# Surrogate-model predictions for possibly hypothetical materials

amorphous ZrO2 with a largely disordered ScZr metal gate, interfacial oxygen 7 nm⁻²
functional: ML-r2SCAN meta-GGA
remark: a learned potential made the glass
unrelaxed work of separation: 3.88 J/m2

amorphous ZrO2 with a largely disordered HfPt metal gate, interfacial oxygen 4.5 nm⁻²
functional: ML-r2SCAN meta-GGA
remark: a learned potential made the glass
unrelaxed work of separation: 4.56 J/m2

amorphous Al2O3 with a crystalline NbTiN2 metal gate, interfacial oxygen 4.5 nm⁻²
functional: ML-r2SCAN meta-GGA
remark: a learned potential made the glass
unrelaxed work of separation: 3.78 J/m2

amorphous ZrO2 with a Sr3Cd metal gate
functional: ML-r2SCAN meta-GGA
remark: a learned potential made the glass
unrelaxed work of separation: 2.94 J/m2